Surrogate-model predictions

When a complex of Cr at an interstitial site and B substituting for Si in 4H-silicon carbide (No. 186) is calculated with ML-predicted hybrid DFT (HSE06) (remark: shallow levels aren't counted), the transition level above valence band (+1/0) is 1.75 eV.
We ran ML-predicted hybrid DFT (HSE06) on a complex of the O self-interstitial and Mg substituting for Hf in hafnium oxide (No. 29) and found that its binding energy (positive if they attract) (between neutral defects) is 1.59 eV.
We ran surrogate hybrid DFT (HSE06) on a complex of a substitutional Na dopant and a substitutional Ag dopant in diamond cubic silicon (No. 227) and found that its binding energy (positive if they attract) (Ag_Si(0) + Na_Si(0) → Ag_Si–Na_Si(0)) is 2.17 eV.
We ran ML-estimated hybrid DFT (HSE06) on Ge on Ti's site next to Mn on Ti's site in rutile TiO2 (P42/mnm) and found that its binding energy (positive if they attract) (Ge_Ti(0) + Mn_Ti(-1) → Ge_Ti–Mn_Ti(-1)) is -0.02 eV.